Surrogate-model predictions for real and hypothetical materials:

We ran ML-r2SCAN+U on LiCaCrF6 [P-31c] and found that its m_n* parallel to the (001) plane is 26.2 m_e. When Cl₁₈CsMn₃Sb₃Tl₂ [#143] is calculated with ML-r2SCAN+U+rVV10, the m_n* parallel to the (001) plane is 2.11 m_e.